Estimates, from a fitted model

Columns: ML-estimated elastic constant C12 [GPa]; ML-estimated average volume per atom [Å³]
Sb4CS7 = 16.6 23.4
HfCr0.14Al1.86 = 64 17.32
GaAsS4 = 2.06 23.6
LuZn3FeCuO7 = 118 11.75
ClKO6P4 = 18.5 17.28
RbCo = 9.6 39.5
MnCuF6 = 7.9 11.89
K4CuRe2Cl14 = 14.1 26.1
Cs2LiLaI6 = 8.6 44.5
K3TiFe2Sb3O13 = 65 14.27
BaTlF3 = 27.1 20.8
Ce2Ho6Ti6O25 = 125 12.06
Gd0.22Y0.78 = 25.7 32.6
LaB2 = 50 14.05
Re0.5Fe0.5 (space group P63/mmc, No. 194) = 189 12.83
NaCdF3 = 39.3 13.73
Mg0.982Ca0.018O2Hg2 = 55 16.23
Tl4SnBi2S6 = 19.3 27.0
Tb2Zr2O7 = 106 13.25
Rh0.98Pd0.02 = 189 13.80
CaMn2CuSO3 = 83 13.02
RbZn3Cl7 = 11.5 26.6
LaCu = 39.4 24.4
Co2BaRuO6 = 90 12.84
Cs3TeI7 = 8.3 46.8
Si3Pd5 = 147 14.06
MgClF = 37.8 16.23
Gd2ScCrBi2O9 = 71 13.25
Br3Pd = 13.2 27.7
Rh0.7Hg0.3 = 158 15.62
Co0.13Pt0.87 = 225 14.59
TlCaF3 = 28.3 17.35